Neural-network predictions for possibly hypothetical materials (not calculations).

[ML-r2SCAN+rVV10 with HSE06 band edges] cubic V3Sn (100)/SiC (110) (F-43m) interface (remark: this method failed a lab check): electron barrier = 0.49 eV
[ML-r2SCAN+rVV10 with HSE06 band edges] hexagonal NiSb (10-11)/rhombohedral CuAlO2 (01-12) interface (remark: this method failed a lab check): electron barrier = 1.60 eV